Surrogate-model predictions

Within estimated hybrid DFT (HSE06), Re on Hf's site next to Sc on Hf's site in HfO2 (Pca21) is found to have an association energy (Re_Hf^{+3} + Sc_Hf^{-1} -> (Re_Hf–Sc_Hf)^{+2}, energy cost of separating the pair) of 0.62 eV.
Carbon on the silicon site next to a silver dopant on a silicon site (C_Si–Ag_Si) in 4H-SiC (P63mc, no. 186) was studied in ML-predicted hybrid DFT (HSE06), where its association energy (Ag_Si^{+1} + C_Si^{0} -> (Ag_Si–C_Si)^{+1}, energy cost of separating the pair) equals 0.65 eV.
Within ML-predicted hybrid DFT (HSE06), an interstitial cobalt atom next to a beryllium dopant on a gallium site (Co_i–Be_Ga) in GaN is found to have an association energy (EF at the VBM, energy cost of separating the pair) of 1.97 eV.